# Surrogate-model predictions for materials that may not exist

compound & symmetry & case & method & surface energy σ [J m⁻²] \\
\hline
Zr & P6$_{3}$/mmc & (10-11)-oriented surface & ML-r2SCAN & 1.79 \\
BiYIn$_{2}$S$_{6}$ & P31m & (11-21)-oriented surface & ML-r2SCAN+rVV10 & 0.59 \\